Neural-network predictions (not simulated directly).

[ML-DFT-PBEsol] Mn4 Nb3 W1 (Pmmm): shear modulus = 112 GPa